Rough figures, taken from calculations and perturbed at random

{"formula": "bulk 2H-WSe2", "case": "Re atom occupying a W site beside O replacing a Se atom", "xc": "approximate HSE06", "remark": "the donor level of Re_W is probably too deep", "neutral complex dissociation energy [eV]": 0.07}
{"formula": "α-Al2O3", "case": "Ca on Al's site", "xc": "approximate HSE06", "ε(+2/+1) − E_V [eV]": 0.08}
{"formula": "monoclinic HfO2", "case": "O-site C with an adjacent O vacancy carrying total charge 0", "xc": "approximate HSE06", "migration barrier (along [0 1 0]) [eV]": 2.76}
{"formula": "InGaAs2", "sg": "P-4m2", "case": "interstitial O diffusion, ordered zinc-blende, charge 0", "xc": "approximate r2SCAN", "kinetic barrier to long-range diffusion (within the (0 0 1) plane) [eV]": 1.07}
{"formula": "zircon, ZrSiO4", "case": "Co interstitial carrying total charge +3", "xc": "approximate HSE06", "remark": "At the highest saddle the closed shell isn't the lowest electronic state; If the spin changes on the way, to 4 unpaired electrons, the barrier in r2SCAN could be as low as 1.07 eV; If the spin changes on the way, to 4 unpaired electrons, the barrier in HSE06 could be as low as 0.86 eV; If the spin changes on the way, to 2 unpaired electrons, the barrier in r2SCAN in the smaller cell could be as low as 1.23 eV", "migration barrier (along [0 0 1]) [eV]": 1.43}
{"formula": "α-quartz SiO2", "case": "complex of a vacant Si site and interstitial H", "xc": "approximate HSE06", "remark": "v_Si–H_i(-3) may not be converged", "energy of the -2/-3 transition above the valence band top [eV]": 5}
{"formula": "zinc-blende ZnS", "case": "nearest-neighbor pair of chlorine substituting for sulfur and chlorine replacing a sulfur atom", "xc": "approximate HSE06", "remark": "the host may rearrange around Cl_S–Cl_S(0)", "E(+2/0) − E_VBM [eV]": 2.85}
{"formula": "wurtzite GaN", "sg": "P63mc", "case": "Al_Ga-Li_Ga complex", "xc": "approximate HSE06", "transition level above valence band (+1/0) [eV]": -0.11}
{"formula": "2H-AlN", "case": "Zr-on-Al substitution paired with an interstitial H atom at nearest-neighbour distance", "xc": "approximate HSE06", "complex binding energy for total charge +2 [eV]": -0.19}
{"formula": "baddeleyite (ZrO2)", "case": "C atom occupying an O site next to Hf substituting for Zr", "xc": "approximate HSE06", "remark": "the host may rearrange around C_O(+4)", "energy lowering upon pairing, C_O(+4) + Hf_Zr(0) → C_O–Hf_Zr(+4) [eV]": -0.04}
{"formula": "β-Si3N4", "sg": "P63/m", "case": "first-neighbour pair formed by one H atom in an interstitial position and a vacant N site", "xc": "approximate HSE06", "ε(-2/-3) above the valence band maximum [eV]": 6.07}
{"formula": "Hf0.5Zr0.5O2 in hafnia's polar orthorhombic form, with Hf and Zr in alternate (001) planes", "case": "V_O-V_O pair", "xc": "approximate HSE06", "reaction energy gain for v_O(-2) + v_O(-2) → v_O–v_O(-4) [eV]": 0.45}
{"formula": "4H-SiC", "sg": "P63mc", "case": "nearest-neighbour configuration of the F_C substitutional defect and N at an interstitial site", "xc": "approximate HSE06", "remark": "F_C–N_i can rearrange into a lower defect; N_i can rearrange into a lower defect", "charge-conserving binding energy for F_C(+1) + N_i(0) → F_C–N_i(+1) [eV]": 4.4}
{"formula": "BAs", "sg": "F-43m", "case": "Ru interstitial in charge state 0, zinc-blende, unpaired electrons: 2", "xc": "approximate HSE06", "energy barrier for diffusion (excluding formation) (in all three dimensions) [eV]": 2.12}
{"formula": "InGaZnO4", "sg": "P2/m", "case": "empty O lattice site with a single Ga vacancy as its nearest neighbour, an ordered alloy", "xc": "approximate HSE06", "remark": "v_Ga can rearrange into a lower defect", "binding energy at E_F = the conduction band's bottom [eV]": 2.21}
{"formula": "cubic Y2O3", "case": "complex of substitutional nitrogen on the oxygen sublattice and the yttrium vacancy", "xc": "approximate HSE06", "transition level above valence band (+1/0) [eV]": 2.86}
{"formula": "quartz-type GeO2", "case": "Al on Ge's site next to interstitial H", "xc": "approximate HSE06", "association energy for Al_Ge(0) + H_i(+1) → Al_Ge–H_i(+1) [eV]": -0.2}
{"formula": "Mo", "sg": "Im-3m", "case": "interstitially diffusing H, bcc", "xc": "approximate r2SCAN", "rate-limiting migration barrier (in all three dimensions) [eV]": 0.02}
{"formula": "Rh", "sg": "Fm-3m", "case": "Rh-site Al with an adjacent Rh vacancy, fcc", "xc": "approximate r2SCAN", "kinetic barrier to long-range diffusion (in all three dimensions) [eV]": 1.8}
{"formula": "silicon", "case": "C at a Si site paired with C on the Si site", "xc": "approximate HSE06", "energy released by the reaction C_Si(0) + C_Si(0) + 2 e⁻ → C_Si–C_Si(-2) [eV]": -1.06}
{"formula": "bixbyite In2O3", "case": "substitutional Hf on the In sublattice next to Si at an In site", "xc": "approximate HSE06", "complex binding energy, Hf_In(+1) + Si_In(+1) → Hf_In–Si_In(+2) [eV]": 0.35}
{"formula": "β-Ga2O3", "sg": "C2/m", "case": "hydrogen atom at an interstitial site paired with an O_i interstitial", "xc": "approximate HSE06", "remark": "the host may rearrange around H_i–O_i(0)", "binding energy for all-neutral constituents [eV]": 1.26}
{"formula": "wurtzite BeO", "case": "Ta interstitial in the +2 charge state, unpaired electrons: 1", "xc": "approximate HSE06", "rate-limiting migration barrier (within the (0 0 1) plane) [eV]": 1.7}
{"formula": "C", "sg": "Fd-3m", "case": "Al substituting for C", "xc": "approximate HSE06", "thermodynamic +1/0 level above the valence band [eV]": 0.27}